Machine-learning estimates, not calculations

Calculations on bct Pa(110)/monoclinic HfSe$_3$(101) with ML-estimated r2SCAN+rVV10 (remark: this method failed a lab check: work of separation) yield a work per unit area to separate the interface into two free surfaces of 2.92 J/m2.